# Estimates from a network trained on simulations for known or invented materials (not first-principles results)

bilayer CrOBr | ML-r²SCAN+rVV10 (remark: this method failed a lab check) | work of separation 0.25 J/m²
bilayer In₂Ge₅ | ML-r²SCAN+rVV10 (remark: this method failed a lab check) | work of separation 0.36 J/m²
bilayer NiF₄ | ML-r²SCAN+rVV10 (remark: this method failed a lab check) | work of separation 0.28 J/m²
bilayer Mg₂Ga₂Se₅ | ML-r²SCAN+rVV10 (remark: this method failed a lab check) | work of separation 0.25 J/m²